Estimates for ideal, clean interfaces

At the estimated r2SCAN+rVV10 level, a rhombohedral SrCN2(01-12)/monoclinic LaTaO4(100) stack shows a work of interfacial separation of 1.37 J/m².

According to estimated r2SCAN+rVV10, a hexagonal Hf2S(10-12)/tetragonal ZnF2(110) stack (remark: this method failed a lab check: work of separation) has a work of interfacial separation of 2.34 J/m².

According to estimated r2SCAN+rVV10, an orthorhombic Bi2O2S(110)/tetragonal BaTiO3(100) stack has a work of interfacial separation of 1.05 J/m².

According to estimated r2SCAN+rVV10, a bcc Ta(110)/tetragonal ZnGeAs2(110) stack (remark: this method failed a lab check: work of separation) has a work of interfacial separation of 2.86 J/m².

According to estimated r2SCAN+rVV10, a trigonal Ta2C(01-11)/rock-salt LiI(100) stack (remark: this method failed a lab check: work of separation) has a work of interfacial separation of 0.62 J/m².

According to estimated r2SCAN+rVV10, a trigonal CaZn2As2(10-11)/trigonal Pr2O2S(01-11) stack has a work of interfacial separation of 1.03 J/m².

At the estimated r2SCAN+rVV10 level, Mg(0001) on Al-terminated Ta2AlC(0001) (remark: this method has passed no lab check, and failed one on pairs that react) shows a work of separation (WoS) of 1.81 J/m².

According to estimated r2SCAN+rVV10, a tetragonal Ta2B(101)/trigonal Sb2Te(0001) stack has a work of interfacial separation of 2.42 J/m².

At the estimated r2SCAN+rVV10 level, a B2 YAg(110)/β-W(110) stack shows a work of interfacial separation of 3.46 J/m².

According to estimated r2SCAN+rVV10, a cubic TaIr3(111)/trigonal GaPO4(0001) stack (remark: this method failed a lab check: work of separation) has a work of interfacial separation of 2.18 J/m².

At the estimated r2SCAN+rVV10 level, a trigonal Ag2F(01-11)/rock-salt HoS(100) stack shows a work of interfacial separation of 2.18 J/m².

At the estimated r2SCAN+rVV10 level, a monoclinic CuAl(11-2)/antifluorite Mg2Si(110) stack (remark: this method failed a lab check: work of separation) shows a work of interfacial separation of 2.03 J/m².

At the estimated r2SCAN+rVV10 level, Fm-3m Pt(110) on P-6m2 MoP(10-11) shows a work of interfacial separation of 4.04 J/m².

According to estimated r2SCAN+rVV10, P4/mmm MnGa(001) on P4/nmm BaHfN2(001) (remark: this method failed a lab check: work of separation) has a work of interfacial separation of 1.11 J/m².

At the estimated r2SCAN+rVV10 level, Mg(0001) on WO2(111) (remark: this method has passed no lab check, and failed one on pairs that react) shows a work of separation (WoS) of 1.54 J/m².

According to estimated r2SCAN+rVV10, a tetragonal Pd4S(110)/orthorhombic Ta3S2(010) stack has a work of interfacial separation of 1.68 J/m².

At the estimated r2SCAN+rVV10 level, P6/mmm BaAg5(10-10) on Fm-3m ScSb(100) shows a work of interfacial separation of 1.12 J/m².

At the estimated r2SCAN+rVV10 level, a hexagonal HfB2(10-11)/orthorhombic SrSnO3(010) stack (remark: this method failed a lab check: work of separation) shows a work of interfacial separation of 2.67 J/m².

At the estimated r2SCAN+rVV10 level, a tetragonal Dy2O2Te(103)/cubic CsPbBr3(110) stack shows a work of interfacial separation of 0.49 J/m².

According to estimated r2SCAN+rVV10, a cubic Ge(110)/cubic RuGe(110) stack has a work of interfacial separation of 2.31 J/m².

According to estimated r2SCAN+rVV10, a tetragonal FePt(101)/orthorhombic NiGe(001) stack has a work of interfacial separation of 2.67 J/m².

At the estimated r2SCAN+rVV10 level, a cubic SrMg(100)/tetragonal Zr2Si(001) stack shows a work of interfacial separation of 2.18 J/m².

At the estimated r2SCAN+rVV10 level, a B2 HoMg(100)/orthorhombic Ni2Ge(100) stack shows a work of interfacial separation of 3.48 J/m².

At the estimated r2SCAN+rVV10 level, a hexagonal Nb3Se4(10-10)/monoclinic NbSb2(001) stack shows a work of interfacial separation of 1.61 J/m².

At the estimated r2SCAN+rVV10 level, an A15 Cr3Si(111)/rhombohedral As(0001) stack shows a work of interfacial separation of 2.9 J/m².

At the estimated r2SCAN+rVV10 level, a tetragonal W5Si3(100)/rock-salt PaN(100) stack shows a work of interfacial separation of 2.93 J/m².

At the estimated r2SCAN+rVV10 level, a fcc Ag(111)/rhombohedral HgIn(01-12) stack shows a work of interfacial separation of 1.53 J/m².

According to estimated r2SCAN+rVV10, a fcc Cu(111)/cubic MgAg(111) stack has a work of interfacial separation of 2.33 J/m².

At the estimated r2SCAN+rVV10 level, a bcc Nb(111)/hexagonal Mo2GaC(0001) stack shows a work of interfacial separation of 4.76 J/m².

According to estimated r2SCAN+rVV10, Au(001) on α-silicon nitride-structured Si3N4(0001) (remark: this method failed its lab check) has a work of separation (WoS) of 1.03 J/m².

According to estimated r2SCAN+rVV10, a hexagonal Dy(0001)/tetragonal LuVO4(100) stack (remark: this method failed a lab check: work of separation) has a work of interfacial separation of 2.35 J/m².

According to estimated r2SCAN+rVV10, a hexagonal LaGa2(10-11)/trigonal Li2CeP2(0001) stack (remark: this method failed a lab check: work of separation) has a work of interfacial separation of 1.03 J/m².